# Values estimated by a neural network for possibly hypothetical materials (not first-principles results)

In2CdAc (Pnma) | ML-r2SCAN | rigidity modulus: 27 GPa
Pt10Ni3Co2Zn5 (P4/mmm) | ML-r2SCAN | rigidity modulus: 84 GPa
Ba2TaSbPbO8 (C222_1) | ML-r2SCAN | rigidity modulus: 65 GPa
WTiO5 (I-4) | ML-r2SCAN+U | rigidity modulus: 56 GPa
Y3As2S (Immm) | ML-r2SCAN+rVV10 | rigidity modulus: 61 GPa
Si3Pd12Rh3W (C2/m) | ML-r2SCAN | rigidity modulus: 64 GPa
Li2BO2F (P-3m1) | ML-r2SCAN+U | rigidity modulus: 34 GPa
Sr2CoF6 (P-3) | ML-r2SCAN+U+rVV10 | rigidity modulus: 38 GPa
BeNaAs (I4_1/acd) | ML-r2SCAN | rigidity modulus: 31 GPa
MnZn2PdSc3Ge2 (Amm2) | ML-r2SCAN | rigidity modulus: 57 GPa
Pd8Co2CuC8 (P4/nmm) | ML-r2SCAN | rigidity modulus: 75 GPa
Sn2Al2GaPdSc3 (Amm2) | ML-r2SCAN | rigidity modulus: 47 GPa
Y6Ge2AsS3 (C2/m) | ML-PBEsol | rigidity modulus: 54 GPa
AgU2C (R-3m) | ML-r2SCAN | rigidity modulus: 38 GPa
Zr2Sr2S3O3 (C2/m) | ML-r2SCAN | rigidity modulus: 40 GPa
Dy2ZrTiCu2SbRh (I4/mmm) | ML-r2SCAN | rigidity modulus: 42 GPa
V8Ni2Ir (C2/m) | ML-r2SCAN | rigidity modulus: 87 GPa
ZnTi4GeN2 (P-6m2) | ML-r2SCAN | rigidity modulus: 105 GPa
GaGeSe4 (I-42m) | ML-r2SCAN+rVV10 | rigidity modulus: 12 GPa
ordered Mg0.5Zn0.5Al2 (Cmc2_1) | ML-r2SCAN+rVV10 | rigidity modulus: 30 GPa
MoU7Ra16O40 (P6_3/m) | ML-r2SCAN+U | rigidity modulus: 35 GPa
Ti10Sn6B (P-31m) | ML-r2SCAN | rigidity modulus: 73 GPa
SnInSrBa (Amm2) | ML-r2SCAN | rigidity modulus: 19 GPa
TlPbTa3O10TeF2 (P1) | ML-r2SCAN | rigidity modulus: 51 GPa